potassium plumbate (K2PbO3) (Cmcm, #63) | ML-r2SCAN shifted to the HSE06 gap | ideal solar cell efficiency for a 0.5 μm thick absorber with direct absorption only 6.5 %
F6PbRu (R32, #155) | ML-r2SCAN shifted to the HSE06 gap | ideal solar cell efficiency for a 0.5 μm thick absorber with direct absorption only 5.0 %
CeMg2RbSe5 (Immm, #71) | ML-r2SCAN+rVV10 shifted to the HSE06 gap | ideal solar cell efficiency for a 0.5 μm thick absorber with direct absorption only 21.3 %
CuK3O30SiZn9 (P21/c, #14) | ML-r2SCAN+U shifted to the HSE06 gap | ideal solar cell efficiency for a 0.5 μm thick absorber with direct absorption only 8.5 %